Estimated by a model fitted to DFT

With surrogate hybrid DFT (HSE06), we obtain for Cu on Al's site next to interstitial N in rhombohedral LaAlO3 (R-3c) a pairing energy (positive if bound) for Cu_Al′′ + N_i′ → (Cu_Al–N_i)′′′ of -0.02 eV. With ML-hybrid DFT (HSE06), we obtain for As on O's site next to Sc on Hf's site in monoclinic HfO2 (P21/c) a pairing energy (positive if bound) for Fermi energy at the conduction band edge of -0.12 eV. Calculations on a pair made of chromium at an interstitial site and zirconium on the lanthanum site in hexagonal lanthanum sesquioxide (P-3m1) with estimated hybrid DFT (HSE06) yield a pairing energy (positive if bound) for Zr_La^{•} + Cr_i^{•} → (Zr_La–Cr_i)^{••} of 0.42 eV. With ML-estimated hybrid DFT (HSE06), we obtain for a pair made of chlorine on the nitrogen site and arsenic on the nitrogen site in wurtzite gallium mononitride (P6_3mc) a pairing energy (positive if bound) for Fermi energy at the valence band edge of -0.38 eV.